Estimates from a network trained on simulations for materials that may not exist (not calculations)

We ran ML-r2SCAN and r2SCAN+rVV10 on BaLaAgSe2S (Cmcm) and found that its high-frequency dielectric constant is 6.26. When Pb(111)/rhombohedral MoB2-type MoB2(01−12) is calculated with ML-r2SCAN+rVV10 (remark: this method failed a lab check), the ideal work of separation (W_sep) is 1.94 J m-2. We ran ML-r2SCAN on Sc3Ge2Ni2 (Cmmm, No. 65) and found that its G-modulus is 55 GPa. When Pb(111) on ZrO2-ended BaZrO3(001) (cubic perovskite structure) is calculated with ML-r2SCAN+rVV10 with HSE06 band edges, the barrier height ΦBn is 1.69 eV. We ran ML-r2SCAN on Pb3Pt on amorphous HfO2 (remark: a learned potential made the glass) and found that its unrelaxed work of separation is 0.25 J m-2. When a dilute solid solution of sulfur in Nb (P63/mmc, No. 194) is calculated with ML-r2SCAN, the impurity solution energy relative to its pure element is -0.93 eV. We ran ML-r2SCAN on Ca3MgO4 (Cmmm) and found that its r2SCAN electronic dielectric constant is 3.48. When amorphous Si96Li4 oxide is calculated with ML-r2SCAN (remark: a learned potential made the glass), the static dielectric constant ε0 is 3.98. When U2FeBi3O12 (P3m1, No. 156) is calculated with ML-HSE06 (remark: without LO-TO splitting), the highest phonon wavenumber at q = 0 (without LO–TO splitting) is 772 cm^-1. We ran ML-r2SCAN on the ScNiB3(11-22) surface (P-6m2, No. 187) and found that its E_ads(F) from r2SCAN is -2.09 eV. We ran ML-r2SCAN on Ra3YIn2O6 (P-3m1, No. 164) and found that its E_f is -2.49 eV/atom. We ran ML-r2SCAN+rVV10 on the CaB2TeO6(0001) surface (P-31c, No. 163) and found that its γ_surf is 0.59 J m-2.